amorphous Mg50Al29Fe21 oxide by ML-r2SCAN+rVV10 (remark: a learned potential made the glass) => E 123 GPa
Rh(111)/SrF2(110) interface by ML-r2SCAN+rVV10 with HSE06 band edges => φBn 4.37 eV
AgTaO3/KNbO3 heterojunction, (001) orientation, at the in-plane lattice constant of SrTiO3 by an ML model of a dielectric-dependent hybrid + SOC (remark: this method failed a lab check) => CBM of the second layer relative to the first layer -0.88 eV
Zn4OSe3 [P-43m], Se migration by the interstitial mechanism, path: the easiest by ML-r2SCAN+rVV10 on a learned potential's paths => diffusion energy barrier 0.48 eV
tetragonal AlBe3AgCu5 [P4mm], (110) surface by an ML model of the study of adsorption in HSE06 (starting from r2SCAN's structures) => E_ads of CH3 (HSE06) 0.49 eV
tetragonal GaScZnO4 [P4322] by ML-r2SCAN (remark: without LO-TO splitting) => maximum zone-center phonon frequency (no LO-TO splitting) 679 cm-1
monoclinic WO5V [C2/c] by ML-HSE06 => predicted E_gap 1.67 eV
trigonal Pd5Sc6Mg2Y [P3] by ML-r2SCAN => E_form -0.67 eV per atom
triclinic W2CrMg2YCa2O12 [P-1] by ML-r2SCAN+U => E_form -2.88 eV per atom
67SiO2–24.9SrO–8.1Al2O3 glass (mol%) by ML-r2SCAN+rVV10 (remark: a learned potential made the glass) => E 67 GPa
CsGaTe2 [I-42d], (110) surface by ML-r2SCAN+rVV10 => valence band maximum below the vacuum level 4.67 eV
Ca7AgPt24O48 [Cmmm] by ML-HSE06 => predicted E_gap 0.06 eV
Zr [P63/mmc], dilute Ag solute by ML-r2SCAN => heat of solution ΔH_sol from the pure element 0.29 eV
tetragonal Ru8Zr10HfY [I4/mmm] by ML-r2SCAN => electron-phonon resistivity at 300 K 22.4 μΩ cm
NiZn/N-terminated diamond(001) contact by ML-r2SCAN => specific interfacial energy 3.38 J/m²
Al0.59Si0.34Hf0.07O0.715N0.66 glass by ML-r2SCAN+rVV10 (remark: a learned potential made the glass) => E 183 GPa
monolayer ZrNCl on TaSe2 by ML-r2SCAN+rVV10 => work of separation without relaxation 0.23 J/m²
79.5ZrO2–20.5Al2O3 glass (mol%) by ML-r2SCAN+rVV10 (remark: a learned potential made the glass) => mass density 4.87 g/cm^3
59.2TiO2–23.9La2O3–16.9Ta2O5 glass (mol%) by ML-r2SCAN+rVV10 (remark: a learned potential made the glass) => mass density 5.96 g/cm^3
triclinic Ba2ZrCeB4O12 [P-1] by ML-r2SCAN => bulk modulus 84 GPa
hexagonal AlZn2 [P63/mmc], point defect V(Al)[0], Al-rich by ML-PBEsol => E_form 0.25 eV
MgY/Ga2AsP(110) contact by ML-r2SCAN with HSE06 band edges (remark: this method failed a lab check) => φBn 0.97 eV
Zn2Ag3RhAu14 [R32], (10-14) surface by ML-r2SCAN => vacuum work function 4.85 eV
rhombohedral Ga2Pd4MgY [R-3m] by ML-r2SCAN => bulk modulus 113 GPa
triclinic TiAlZn2Si2O9F [P1] by ML-r2SCAN => static dielectric constant κ 9.8
hexagonal MgBaO3 [P63/mmc], point defect V(O)[0], O-rich by ML-r2SCAN+U => E_form 0.51 eV
YAu/6H-SiC(0001) contact by ML-r2SCAN => specific interfacial energy 1.49 J/m²
gallium in silver at 850 K by ML-r2SCAN => GB segregation free energy -0.19 eV
90.5SiO2–5.3Na2O–4.2TiO2 glass (mol%) by ML-r2SCAN+rVV10 (remark: a learned potential made the glass) => E 62 GPa
Sr3MnN3 [Cmcm] by ML-HSE06 => predicted E_gap 1.48 eV
ZnGa2ZrN4 [Pc] by ML-HSE06 => predicted E_gap 3.57 eV
ZnSnAs2(110)/Cu2SiSe3(010) by ML-r2SCAN+rVV10 (remark: this method failed a lab check) => separation work 1.19 J/m²